ML estimates for materials that may not exist (not simulated directly)

formula, symmetry, case, theory, remark, result
NbSi₂(10-10) (P6₂22)/Mg₂SiO₄(100) (Pnma) contact, -, -, ML-r2SCAN+rVV10 with HSE06 band edges, this method failed a lab check, n-type Schottky barrier 2.31 eV
orthorhombic YCu₂, Ccce, (010) slab, ML-r2SCAN meta-GGA, -, work function Φ 3.12 eV
tetragonal Mg₂Ru₅AlB₂, P4/mbm, -, ML-r2SCAN meta-GGA, -, elastic shear modulus 104 GPa
monoclinic Ba₄SiI₃, P2/c, -, ML-r2SCAN+rVV10, -, estimated energy band gap 0.00 eV